# Values estimated by a neural network for known or invented materials

Formula & Symmetry & Method & Result \\
\hline
Na3WO4F & Pnma & ML-r2SCAN meta-GGA & estimated gap slope with log volume -2.64 eV \\
Li4PaPu3S8 & C2/m & ML-r2SCAN meta-GGA & zero point energy 34.0 meV/atom \\